formula & symmetry & system & theory & energy to exchange two nearby atoms [eV] \\
\hline
Fe$_{2}$CoTe$_{3}$As$_{2}$P & Imma & As–Te antisite pair, charge: 0 & ML-r²SCAN+rVV10 & 0.2 \\